Estimates, from a fitted model

# ML-estimated lattice constant c [Å]; ML-estimated volume per atom V₀ [Å^3]
W2Cs3BrO7 (space group P63/mmc, hexagonal) | 9.6, 23
TbPdGe (space group P63mc) | 5.2, 19.3
DyV2ClO4 (space group P4/mmm) | 9.7, 13.2
GaTaY (space group P-62m, hexagonal) | 6.3, 21
Te4Bi1.86Sb0.14Sn (space group R-3m, rhombohedral) | 44.2, 33
Cu5V2RbO10F (space group P-3, trigonal) | 6.4, 12.9
CuCoSeF (space group P4/nmm, tetragonal) | 9.0, 14.4
CoAl9Mg3Si5 (space group P-62m, hexagonal) | 6.7, 16.8
ZnSb2F12 (space group I-42d, tetragonal) | 11.7, 13.9
LaCsTe2 (space group R-3m, rhombohedral) | 28.4, 43
CaCo1.2226Al0.0123Ir0.665As2 (space group I4/mmm) | 11.2, 17.1
Sn3In4S12 (space group R-3, rhombohedral) | 15.5, 23
PtIn11La3 (space group P4/mmm, tetragonal) | 14.4, 26
CeGe0.2Ni0.6Bi2.03 (space group P4/nmm, tetragonal) | 11.0, 27
PrS2BrO4 (space group P4/mmm) | 8.2, 17.9
Li0.2CdP1.85B0.15 (space group I4122, tetragonal) | 9.9, 21